In2GeSe4 (space group I222, #23), T = 300 K by ML-r²SCAN+rVV10 → κ_L (isotopically pure) 1.3 W/mK